Surrogate-model predictions

estimated r²SCAN+rVV10 gives Fm-3m NdS(100) on Cmcm Sr2Ta2O7(010) (remark: this method failed a lab check: work of separation) a W_sep of 1 J/m2.
estimated r²SCAN+rVV10 gives P63/mmc Zr(0001) on I4/mcm Ta2Ni(110) a W_sep of 4.5 J/m2.
estimated r²SCAN+rVV10 gives P63/mmc MoS2(0001) on Cmc21 Ge2ON2(110) a W_sep of 0.4 J/m2.
estimated r²SCAN+rVV10 predicts that a cubic Pt(100)/cubic CdTe(100) stack (remark: this method failed a lab check: work of separation) has a W_sep of 2.6 J/m2.